# Output of a DFT surrogate

CsLi2TaSi4O12 (C2) by ML-r2SCAN+U → electron band mass 3.6 mₑ
Ga$_3$AlO$_4$F$_4$ (C2, No. 5) by ML-DFT (r2SCAN) → electron band mass 0.39 mₑ
RbKWS$_4$ (P2$_1$/m, No. 11) by ML-r2SCAN+rVV10 → electron band mass 1.48 mₑ
La$_{15}$Mg$_{14}$Sb$_3$Te$_{35}$Se$_6$ (Pmc2$_1$, No. 26) by ML-r2SCAN+rVV10 → electron band mass 0.84 mₑ